Machine-learning estimates, not calculations

* β-Si3N4, Be at an interstitial site next to one O atom in place of a host N atom: ML-HSE06 neutral-state association energy 1.27 eV
* 4H-SiC, B-on-C substitution in the first coordination shell of one Co atom in an interstitial position: ML-estimated HSE06 binding energy of the complex formed via B_C(0) + Co_i(+2) → B_C–Co_i(+2) 1.54 eV
* wurtzite AlN, nearest-neighbor pair of an extra, interstitial chromium atom and sodium on the aluminum site: ML-estimated HSE06 binding energy of the pair in charge state -1 1.76 eV
* rock-salt MgO, As_O-C_i complex: estimated HSE06 pair binding energy (As_O(0) + C_i(+1) → As_O–C_i(+1)) 2.19 eV
* zinc-blende ZnSe, first-neighbour pair formed by Ti occupying one Zn site and Si at a site normally held by Zn: ML-predicted HSE06 binding energy with the Fermi level at the conduction band's bottom 0.27 eV
* theta-Al2O3 [C2/m], In_Al-Zr_Al pair: surrogate HSE06 neutral complex dissociation energy 0.13 eV
* diamond (C), complex of O in place of one C atom and a Na interstitial: ML-predicted HSE06 energy released by the reaction O_C(-2) + Na_i(+1) → O_C–Na_i(-1) 5.1 eV
* crystalline InGaZnO4, with Ga and Zn ordered in rows, complex of a Ta_In substitution and a Ta atom occupying an In site: ML-estimated HSE06 complex binding energy for total charge +4 -0.79 eV
* monoclinic HfO2, Li_i defect next to Cu substituting for Hf: ML-estimated HSE06 binding energy for E_F pinned at mid-gap 1.66 eV
* zinc-blende GaAs [F-43m], interstitial As next to interstitial K: ML-HSE06 binding energy in the neutral charge state 1.15 eV
* wurtzite GaN [P63mc], Li at an interstitial site adjacent to an extra H atom between lattice sites: estimated HSE06 binding energy (Fermi level at mid-gap) -0.23 eV
* Si2N2O [Cmc21], Te_N substitution beside As replacing a Si atom: surrogate HSE06 binding energy for E_F pinned at the conduction band's bottom 0.82 eV
* InP, complex formed by a substitutional As impurity at the P site and interstitial vanadium: ML-HSE06 pair binding energy (As_P× + vanadium_i••• ⇌ (As_P–vanadium_i)•••, positive if bound) 0.1 eV
* diamond-cubic Ge [Fd-3m], N substituting for Ge paired with a Zn atom occupying a Ge site: ML-estimated HSE06 E_B (neutral) 1.72 eV
* zinc-blende CdTe, N_Te-H_i pair: ML-estimated HSE06 binding energy of the complex formed via N_Te(-1) + H_i(+1) → N_Te–H_i(0) 1.75 eV
* silicon, complex of a Cl_i interstitial and a Li interstitial: estimated HSE06 binding energy (positive if they attract) (Cl_i(+1) + Li_i(+1) → Cl_i–Li_i(+2)) -0.04 eV